Provenance: each value below was estimated by a machine-learned model emulating the named method, and none was calculated or measured. Some random noise has been added.

The predicted separation energy per unit area (after relaxation, impurity kept on the side that minimizes the energy) for the Sn(100)/ZrSiO4(100) (zircon type) stack with hydrogen at a dose of 7.6e14 cm^-2 between the layers (remark: this method failed a lab check: a work of adhesion's change between two substrates), using surrogate r2SCAN+rVV10, is 0.6 J/m2.
Estimated E$_{bind}$ (neutral pair from neutral constituents, isolated defects minus complex) for the H-Co pair (H$_{\mathrm{S}}$–Co$_{\mathrm{i}}$) in tungstenite (tungsten disulfide) (P6$_{3}$/mmc) (surrogate HSE06): about 0.76 eV.
The short answer is that the surrogate HSE06 Eb (> 0 is attractive) for neutral defects for the Se(Si)–Co(Si) complex in diamond cubic elemental silicon (Fd-3m, cubic) is 2.3 eV.
For substitutional tellurium at the boundary between Ge(001) and a film of Y3Si5 (remark: an idealized interface), the surrogate r2SCAN solute segregation energy (energy with the dopant at its preferred interface site less that with it in the semiconductor) is about -3.5 eV.
The surrogate HSE06 result for the binding energy (positive if they attract) (between neutral defects) of a complex of Li in an interstitial position and a substitutional vanadium impurity at the Ti site in rutile titanium dioxide (P42/mnm, #136) is about 0.7 eV.
Method: surrogate HSE06; property: pair binding energy (> 0 is attractive) for neutral pair from neutral constituents; structure: a rhenium-on-indium substitution adjacent to the manganese interstitial in InGaZnO4 (#10, compositionally ordered alloy); value: about 1.7 eV.
Surrogate r2SCAN | carbon on a host lattice site at an interface site in the Gd5Si3/Ge(111) stack (remark: an idealized interface) | segregation energy (minimum dopant energy over interface sites minus its energy within the semiconductor) | -1.5 eV
The short answer is that the surrogate r2SCAN best-site segregation energy (interface minus semiconductor interior) for interstitial vanadium at the interface that Si(001) forms with Ag3Sn (relaxed from COD 9011118) (remark: an idealized interface) is -1.7 eV.
Based on surrogate r2SCAN, the bulk-to-interface segregation energy for one hydrogen atom in an interstitial position at an interface site in the ErAs (rock salt)/Si(001) stack (remark: an idealized interface) is estimated at about -1.8 eV.
